Surrogate-model predictions

Within surrogate HSE06, W at a site normally held by Hf paired with Ti occupying one Hf site at nearest-neighbour distance in monoclinic HfO2 is found to have a binding energy of the +1 complex of 0.1 eV.